Machine-learning estimates, not calculations

[estimated r2SCAN+rVV10] Ca(111) on Si-ended La2SiO5(010) (X1 oxyorthosilicate structure) (remark: this method failed a lab check: a work of adhesion's change between two substrates): work of separation = 1.01 J/m²
[estimated r2SCAN+rVV10] film of Li2Te (111) on Ba3Nb2O8 (01-12): work of separation = 0.7 J/m²
[estimated r2SCAN+rVV10] Fd-3m C(110) on Immm Sr2PdO3(001): work of separation = 0.69 J/m²
[estimated r2SCAN+rVV10] film of PtSe2 (0001) on Ag2SiS3 (10-1) (remark: this method failed a lab check: work of separation): work of separation = 0.27 J/m²
[estimated r2SCAN+rVV10] Pt(111) on TiC(110) (rock salt structure) (remark: this method has passed no lab check, and failed one on pairs that react): work of separation = 4.98 J/m²
[estimated r2SCAN+rVV10] film of Fe3Al (100) on RuO2 (110): work of separation = 4.3 J/m²
[estimated r2SCAN+rVV10] film of RbH (100) on MgTi2O5 (001): work of separation = 0.66 J/m²
[estimated r2SCAN+rVV10] P42/nmc HfO2(100) on C2/c LaNbO4(010): work of separation = 1.46 J/m²
[estimated r2SCAN+rVV10] Ni (111)/MoO2 (100) (tugarinovite structure) interface (remark: this method has passed no lab check, and failed one on pairs that react): work of separation = 2.05 J/m²
[estimated r2SCAN+rVV10] Pm-3m ScAl3(111) on Pm-3m NbIr3(110): work of separation = 4.81 J/m²
[estimated r2SCAN+rVV10] Ba(110) on HfGeO4(001) (scheelite structure) (remark: this method failed a lab check: a work of adhesion's change between two substrates): work of separation = 2.53 J/m²
[estimated r2SCAN+rVV10] film of WN (10-10) on AlInAs2 (112) [zincblende (110)] (remark: this method failed a lab check: work of separation): work of separation = 0.66 J/m²
[estimated r2SCAN+rVV10] P-6m2 TaN(11-20) on Im-3m Na(110): work of separation = 1.42 J/m²
[estimated r2SCAN+rVV10] film of ZrB2 (0001) on InSb (111)A (remark: this method failed a lab check: work of separation): work of separation = 2.7 J/m²
[estimated r2SCAN+rVV10] film of CuAl (10-1) on hexagonal C (0001): work of separation = 0.38 J/m²
[estimated r2SCAN+rVV10] film of TaNi3 (100) on Cr2O3 (0001) (remark: this method failed a lab check: work of separation): work of separation = 2.73 J/m²